# Learned estimates of DFT results

Within ML-r2SCAN with HSE06's shift, amorphous Si29.2Mg15.1O20.1N35.7 (remark: a learned potential made the glass; this method failed a lab check) is found to have a predicted Tauc gap of 4.77 eV.